A fitted model's guesses for real and hypothetical materials

ML-r²SCAN with HSE06's shift predicts that amorphous Ag15S85 (remark: a learned potential made the glass; this method failed a lab check) has an estimated Tauc-plot optical bandgap of 1.36 eV.

ML-r²SCAN with HSE06's shift predicts that amorphous Ge36Se37Ti27 (remark: a learned potential made the glass; this method failed a lab check) has an estimated Tauc-plot optical bandgap of 1.42 eV.

ML-r²SCAN with HSE06's shift gives amorphous Se₅₈Si₂₈S₁₄ (remark: a learned potential made the glass; this method failed a lab check) an estimated Tauc-plot optical bandgap of 2.43 eV.

ML-r²SCAN with HSE06's shift gives amorphous Al₂O₃-Ga₂O₃-WO₃-HfO₂ (molar ratio 26.7:21.5:41.5:10.4) (remark: a learned potential made the glass; this method failed a lab check) an estimated Tauc-plot optical bandgap of 4.34 eV.

ML-r²SCAN with HSE06's shift gives amorphous Al₀.₅₇Ca₀.₂₄La₀.₁₉O₀.₄₉N₀.₆ (remark: a learned potential made the glass; this method failed a lab check) an estimated Tauc-plot optical bandgap of 3.59 eV.

ML-r²SCAN with HSE06's shift predicts that amorphous HfO₂-doped SiO₂ (18 mol% HfO₂) (remark: a learned potential made the glass; this method failed a lab check) has an estimated Tauc-plot optical bandgap of 6.47 eV.

ML-r²SCAN with HSE06's shift predicts that amorphous Te₇₆In₂₄ (remark: a learned potential made the glass; this method failed a lab check) has an estimated Tauc-plot optical bandgap of 0.78 eV.

ML-r²SCAN with HSE06's shift gives amorphous Al₂O₃-Ga₂O₃-TiO₂ (molar ratio 55.8:21.2:23) (remark: a learned potential made the glass; this method failed a lab check) an estimated Tauc-plot optical bandgap of 4.39 eV.

ML-r²SCAN with HSE06's shift predicts that amorphous Hf33Nb25La22Ta20 oxide (remark: a learned potential made the glass; this method failed a lab check) has an estimated Tauc-plot optical bandgap of 4.57 eV.

ML-r²SCAN with HSE06's shift predicts that amorphous Te₈₁Se₁₉ (remark: a learned potential made the glass; this method failed a lab check) has an estimated Tauc-plot optical bandgap of 0.54 eV.

ML-r²SCAN with HSE06's shift predicts that amorphous Ta₂O₅-HfO₂-TeO₂ (molar ratio 27.4:44.6:28) (remark: a learned potential made the glass; this method failed a lab check) has an estimated Tauc-plot optical bandgap of 4.35 eV.

ML-r²SCAN with HSE06's shift predicts that amorphous Al₀.₇₇Si₀.₂₃O₁.₀₈N₀.₃₆ (remark: a learned potential made the glass; this method failed a lab check) has an estimated Tauc-plot optical bandgap of 5.10 eV.